According to ML-r²SCAN+U, NaTi8O16 (P-1) has a hole mass of 17 m_e.

According to ML-HSE, Al on Zn's site in Ca3Cu2Zn2As4 (P-3m1) (remark: further charges may be stable) has a transition level above valence band (+1/0) of 0.7 eV.

According to ML-HSE06 + spin-orbit coupling, SiGe (87.5% Ge)/AlGaP (56.25% Al) grown on GaAs(001) (remark: this method failed a lab check) has a hole barrier from the first layer into the second of 1.2 eV.

At the ML-r²SCAN+rVV10 with HSE06 band edges level, Se-site Sb in silver beryllium tin selenide Ag2BeSnSe4 (I-4) (remark: further charges may be stable) shows a transition level above valence band (0/-1) of 1.0 eV.

According to an ML model of a dielectric-dependent hybrid + spin-orbit coupling, KTa0.75Nb0.25O3/SrHf0.75Sn0.25O3 on CaZrO3(001) (remark: this method failed a lab check) has an electron barrier from the first layer into the second of 2.9 eV.

According to ML-r²SCAN, the interface between Be3W and a-ZrO2, with 4.5 O/nm² at the interface (remark: a learned potential made the glass; this method failed a lab check) has an effective work function of 3.8 eV.

According to ML-r²SCAN+rVV10, Na(110) on MoB2(10−14) (remark: this method failed a lab check) has a work of separation of 1.6 J/m².

According to ML-r²SCAN, a neutral vacancy on the Ir sublattice in CuIr intermetallic (P4/mmm) (Ir-rich) has a defect formation energy of 1.3 eV.